Crystal, Space group, Method, Shear elastic modulus [GPa]
Ba2GaGe3, "Fmmm, no. 69", ML-r2SCAN meta-GGA, 30.9
Al7Gd7Ge5Pt6Sc14, "P4/mmm, no. 123", ML-r2SCAN meta-GGA, 54
Ba3F5O, "Cmmm, no. 65", ML-r2SCAN meta-GGA, 21.0
RbKNa2Br4, F-43m, ML-r2SCAN+rVV10, 6.4
CoIn2O6Rh, "Amm2, no. 38", ML-r2SCAN meta-GGA, 70
CoFe2Ga6Pr8Ti3, "R-3m, no. 166", ML-r2SCAN meta-GGA, 33.7
CrO4Pd, "Cmmm, no. 65", ML-r2SCAN meta-GGA, 101
Bi8Li2Se13, "C2/m, no. 12", ML-r2SCAN+rVV10, 20.2